Machine-learning estimates, not calculations

When Pm-3m CsCl(100) on a P4mm PbTiO$_{3}$(100) substrate is calculated with ML-r2SCAN+rVV10, the work per unit area to separate the interface into two free surfaces is 0.57 J/m2.
When Pm-3m NbIr$_{3}$(100) on a P2$_{1}$/m ZrS$_{3}$(001) substrate is calculated with ML-r2SCAN+rVV10 (remark: this method failed a lab check: work of separation), the work per unit area to separate the interface into two free surfaces is 2.39 J/m2.
We ran ML-r2SCAN+rVV10 on P6/mmm MgB$_{2}$(0001) on a Pm-3m Cu$_{3}$Au(111) substrate and found that its work per unit area to separate the interface into two free surfaces is 3.51 J/m2.
We ran ML-r2SCAN+rVV10 on P4/nmm CuMnAs(001) on a Fm-3m HoS(100) substrate and found that its work per unit area to separate the interface into two free surfaces is 1.85 J/m2.
When Fm-3m Ag(100) on a P4$_{2}$/mnm RuO$_{2}$(101) substrate is calculated with ML-r2SCAN+rVV10, the work per unit area to separate the interface into two free surfaces is 1.27 J/m2.
When Fm-3m K$_{2}$Te(111) on a Pnma BaCu$_{2}$Se$_{2}$(001) substrate is calculated with ML-r2SCAN+rVV10, the work per unit area to separate the interface into two free surfaces is 0.6 J/m2.
When P6$_{3}$/mmc Os(10-10) on a Pm-3m SmRh(100) substrate is calculated with ML-r2SCAN+rVV10, the work per unit area to separate the interface into two free surfaces is 4.65 J/m2.
When P4/mmm FePt(001) on a P2$_{1}$3 OsSi(100) substrate is calculated with ML-r2SCAN+rVV10 (remark: this method failed a lab check: work of separation), the work per unit area to separate the interface into two free surfaces is 4.32 J/m2.